Surrogate-model predictions (not calculations)

LuScSbTe (102) (Pmma) / an ML model of the study of adsorption in HSE06+D4 (starting from r²SCAN's structures) / H* adsorption energy ΔE_ads (hybrid DFT, HSE06+D4) -0.54 eV
Tl4RaSe7 (Pmn21) / ML-HSE06 / predicted VBM–CBM gap 1.00 eV
V4IrC3 (P63/mmc), neutral C vacancy, C-rich / ML-r2SCAN / ΔE_f 0.62 eV
Ti3SiC2 on diamond(111) / ML-r2SCAN / interfacial energy 0.71 J/m2
WMoN4 (P63/mmc) / ML-r2SCAN / K_0 343 GPa
VBe16Sn7Ge8As32 (P-4) / ML-r2SCAN / K_0 73 GPa
ZrO2/Sb interface / ML-r2SCAN (remark: a learned potential made the glass; this method failed a lab check) / effective metal work function 4.52 eV
amorphous Sn0.48Ga0.27In0.25O1.74 / ML-r²SCAN+rVV10 (remark: a learned potential made the glass) / ΔE_f -1.82 eV per atom
NiSnSb (010) (Pmn21) / ML-r²SCAN+rVV10 / E_surf 1.00 J/m2
amorphous La79Sc21 oxide / ML-r²SCAN+rVV10 (remark: a learned potential made the glass) / ΔE_f -3.70 eV per atom
monolayer Bi2Te3 on Hf(0001) / ML-r²SCAN+rVV10 with HSE06 band edges (remark: this method failed a lab check) / n-type Schottky barrier -0.67 eV
Mo10Ta6C15 (Im-3m) / ML-r2SCAN / G-modulus 200 GPa